Estimates for ideal, clean interfaces

| Crystal | Theory | Remark | Ideal work of separation [J m⁻²] |
|---|---|---|---|
| cubic Nb$_3$Au(110)/orthorhombic Pd$_3$S(001) | ML-r2SCAN+rVV10 | - | 4.55 |
| hexagonal SrAg$_5$(0001)/monoclinic BiO$_2$(100) | ML-r2SCAN+rVV10 | this method failed a lab check: work of separation | 2.59 |
| cubic RhSi(110)/hexagonal Hf$_5$Ge$_3$(10$\bar{1}$0) | ML-r2SCAN+rVV10 | - | 3.83 |
| cubic Ir(100)/cubic LaNi$_2$(111) | ML-r2SCAN+rVV10 | - | 4.11 |
| cubic TaIr$_3$(110)/trigonal Sc$_2$C(01$\bar{1}$1) | ML-r2SCAN+rVV10 | - | 4.12 |
| cubic PdGa(100)/orthorhombic Cs$_2$P$_3$(001) | ML-r2SCAN+rVV10 | this method failed a lab check: work of separation | 0.39 |
| orthorhombic SrNbO$_3$(101)/orthorhombic OsP$_2$(101) | ML-r2SCAN+rVV10 | this method failed a lab check: work of separation | 2.26 |
| tetragonal Mo$_5$Ge$_3$(100)/cubic Au(111) | ML-r2SCAN+rVV10 | - | 2.33 |